Compound & Space group & System & Functional & Energy to exchange two nearby atoms [eV] \\
\hline
CaCdSn & P-62m & Sn–Cd antisite pair, charge: 0 & ML-r²SCAN & 0.80 \\
Ga$_{4}$In$_{5}$ & Cmmm & In–Ga antisite pair, charge: 0 & ML-r²SCAN & 0.01 \\
Sc2Ru3Si5 & Ibam & Sc and Ru on each other's sites, charge: 0 & ML-r²SCAN & 3.14 \\
lithium manganate(V) & P-43m & Li–Mn antisite pair, charge: 0 & ML-r²SCAN & 3.53 \\
silicon carbide & P6$_{3}$/mmc & C–Si antisite pair, charge: 0 & ML-r²SCAN & 6.35 \\
Ba$_{16}$Sc$_{10}$Rh$_{7}$Pb$_{3}$ & Cmcm & Sc–Rh antisite pair, charge: 0 & ML-r²SCAN & 1.79 \\
Sc2WTe5 & P312 & Te and W on each other's sites, charge: 0 & ML-r²SCAN & 4.22 \\
Ba$_{2}$Bi$_{2}$Se$_{5}$ & Ima2 & Ba–Se antisite pair, charge: 0 & ML-r²SCAN+rVV10 & 3.73 \\
SrHfN$_{2}$ & P4/nmm & Sr–Hf antisite pair, charge: 0 & ML-r²SCAN & 2.92 \\
In4Pt2WO8 & P4mm & W and In on each other's sites, charge: 0 & ML-r²SCAN & 2.62 \\
Ti3NiIr2O & Fd-3m & Ir and Ni on each other's sites, charge: 0 & ML-r²SCAN & 0.37 \\
YV2Zn20 & Fd-3m & Zn and Y on each other's sites, charge: 0 & ML-r²SCAN & 2.11 \\
Sr$_{3}$Al$_{8}$ & I4/mmm & Al–Sr antisite pair, charge: 0 & ML-r²SCAN & 2.71 \\
wurtzite-kesterite silver zinc tin sulfide & - & Ag–Zn antisite pair, charge: 0 & ML-r²SCAN & 0.37 \\
YZnSbO & P4/nmm & Sb–Zn antisite pair, charge: 0 & ML-r²SCAN & 3.45 \\
YGe$_{2}$NbO$_{8}$ & I-4m2 & Ge–Nb antisite pair, charge: 0 & ML-r²SCAN & 1.99 \\